Machine-learning estimates for known or invented materials.

At the ML-r2SCAN+rVV10 level, Cu$_2$O (110) (Pn$\bar{3}$m) with a MnAl (001) (P4/mmm) overlayer, coincidence cell 2 shows an interface dipole of -0.02 eV.
According to ML-r2SCAN+rVV10, SrCl$_2$ (110) (Fm$\bar{3}$m) with a PdHg (101) (P4/mmm) overlayer has an interface dipole of 0.87 eV.
According to ML-r2SCAN+rVV10, CaI$_2$ (0001) (P$\bar{3}$m1) with a TiSb$_2$ (112) (I4/mcm) overlayer has an interface dipole of 0.41 eV.
At the ML-r2SCAN+rVV10 level, BaMoO$_4$ (001) (I4$_1$/a) with a TmN (100) (Fm$\bar{3}$m) overlayer, coincidence cell 2 shows an interface dipole of 0.08 eV.